These calculated values have been blurred a little, so none is exact.

The value we adopt for the approximate r2SCAN meta-GGA vacancy–solute binding energy (positive values indicate attraction) of Mo migration by the vacancy mechanism in Ni (Fm-3m, fcc, on Ni's site, paired with a vacancy of Ni) is 0.1 eV.
Approximate r2SCAN meta-GGA | migration of the Mn_Pt–V_Pt pair in Pt (remark: In r2SCAN the guest polarises the host, so that the supercell has 16 Bohr magnetons at the lowest form, and 8 at the saddle) | vacancy–solute binding energy (positive values indicate attraction) | about 0.0 eV
Within approximate r2SCAN meta-GGA, the vacancy–solute binding energy (positive values indicate attraction) for migration of the Ti_Au–V_Au pair in Au comes to 0.02 eV.
With approximate r2SCAN meta-GGA, the vacancy–solute binding energy (positive values indicate attraction) for migration of the Nb_Ta–V_Ta pair in Ta (Im-3m, bcc) is about -0.07 eV.
In the approximate r2SCAN meta-GGA description of migration of the Pd_Ir–V_Ir pair in Ir, the vacancy–solute binding energy (positive values indicate attraction) is about 0.0 eV.
For migration of the In_Ta–V_Ta pair in Ta (Im-3m, bcc), the vacancy–solute binding energy (positive values indicate attraction) expected from approximate r2SCAN meta-GGA is 0.28 eV.
Property: vacancy–solute binding energy (positive values indicate attraction); system: migration of the Au_Ta–V_Ta pair in Ta (Im-3m, bcc); approximate r2SCAN meta-GGA value: 0.31 eV.
Density functional theory with approximate r2SCAN meta-GGA puts the vacancy–solute binding energy (positive values indicate attraction) for migration of the Cu_Ni–V_Ni pair in Ni at 0.02 eV.
For Mn migration by the vacancy mechanism in Au (Fm-3m, fcc, on Au's site, paired with a vacancy of Au), we find the approximate r2SCAN meta-GGA vacancy–solute binding energy (positive values indicate attraction) to be about 0.1 eV.
